{"formula": "(102)-oriented Cd1 Ge1 P2 surface", "sg": "I-42d, tetragonal", "xc": "ML-r²SCAN+rVV10", "surface energy [J/m2]": 0.87}
{"formula": "(131)-oriented Ni1 S5 Ti1 surface", "sg": "Cmcm, orthorhombic", "xc": "ML-r²SCAN+rVV10", "surface energy [J/m2]": 0.37}
{"formula": "BaTi6O13", "sg": "C2/m", "case": "(100) surface", "xc": "ML-r2SCAN", "surface energy [J/m2]": 0.86}
{"formula": "(10-1)-oriented Au2 Cu1 Rb1 S2 surface", "sg": "C2/m, monoclinic", "xc": "ML-r²SCAN+rVV10", "surface energy [J/m2]": 0.39}